Surrogate-model predictions

Task: estimate the surrogate r2SCAN+rVV10 result for pyroxene-type BiGaO$_{3}$(100) covered by Chevrel-phase Mo$_{3}$Te$_{4}$(10-11) (remark: this method failed a lab check: work of separation).
Answer: work per unit area to separate the interface into two free surfaces 0.51 J m-2

Task: estimate the surrogate r2SCAN+rVV10 result for cubic Bi$_{4}$Si$_{3}$O$_{12}$(100) covered by hexagonal NbN(10-10) (remark: this method failed a lab check: work of separation).
Answer: work per unit area to separate the interface into two free surfaces 0.91 J m-2

Task: estimate the surrogate r2SCAN+rVV10 result for CdSb-type ZnAs(001) covered by hexagonal LaGa$_{2}$(0001) (remark: this method failed a lab check: work of separation).
Answer: work per unit area to separate the interface into two free surfaces 1.91 J m-2

Task: estimate the surrogate r2SCAN+rVV10 result for orthorhombic Pd$_{3}$Te$_{2}$(010) covered by hexagonal Ru(0001).
Answer: work per unit area to separate the interface into two free surfaces 2.77 J m-2

Task: estimate the surrogate r2SCAN+rVV10 result for ferroelectric orthorhombic ZrO$_{2}$(100) covered by cubic YN(100).
Answer: work per unit area to separate the interface into two free surfaces 1.78 J m-2

Task: estimate the surrogate r2SCAN+rVV10 result for CoAl(110) on Ta-ended TaB2(0001) (aluminium diboride structure) (remark: this method has passed no lab check, and failed one on pairs that react).
Answer: reversible work per unit area to separate the interface into two free surfaces 4.95 J m-2

Task: estimate the surrogate r2SCAN+rVV10 result for P63/mmc Tb(10-10) on P42/n Nb3Si(100).
Answer: work per unit area to separate the interface into two free surfaces 3.21 J m-2

Q: What does surrogate r2SCAN+rVV10 give for I41/amd Mo2N(101) on Pnma Co2Si(001)?
A: The work per unit area to separate the interface into two free surfaces is 4.64 J m-2.

Q: What does surrogate r2SCAN+rVV10 give for Fm-3m Cu(110) on P6/mmm NbAu2(10-11)?
A: The work per unit area to separate the interface into two free surfaces is 3.13 J m-2.

Task: estimate the surrogate r2SCAN+rVV10 result for rhombohedral TlErS$_{2}$(0001) covered by tetragonal SrMoO$_{4}$(112).
Answer: work per unit area to separate the interface into two free surfaces 0.26 J m-2

Q: What does surrogate r2SCAN+rVV10 give for Zr(0001) bonded to α-cristobalite-structured SiO$_{2}$(001) (remark: this method failed a lab check: a work of adhesion's change between two substrates)?
A: The reversible work per unit area to separate the interface into two free surfaces is 3.17 J m-2.

Task: estimate the surrogate r2SCAN+rVV10 result for rock-salt HoS(100) covered by hexagonal MoC(10-10).
Answer: work per unit area to separate the interface into two free surfaces 2.15 J m-2

Task: estimate the surrogate r2SCAN+rVV10 result for V(110) on NaCl(110) (rock salt structure) (remark: this method failed a lab check: a work of adhesion's change between two substrates).
Answer: reversible work per unit area to separate the interface into two free surfaces 0.76 J m-2

Q: What does surrogate r2SCAN+rVV10 give for Pb(001) bonded to CaTiO$_{3}$(001) (remark: this method failed a lab check: a work of adhesion's change between two substrates)?
A: The reversible work per unit area to separate the interface into two free surfaces is 0.4 J m-2.

Q: What does surrogate r2SCAN+rVV10 give for cubic InP(110) covered by fcc Ag(111) (remark: this method failed a lab check: work of separation)?
A: The work per unit area to separate the interface into two free surfaces is 1.21 J m-2.

Q: What does surrogate r2SCAN+rVV10 give for CoAl(110) bonded to Sr-terminated SrHfO$_{3}$(101) (remark: this method failed a lab check: a work of adhesion's change between two substrates)?
A: The reversible work per unit area to separate the interface into two free surfaces is 1.24 J m-2.